Estimated by a model fitted to DFT

Crystal; Functional; Work of separation [J/m²]
Fd-3m LaPt2(111) on Pm-3m ScPd3(100); ML-r2SCAN+rVV10; 3.14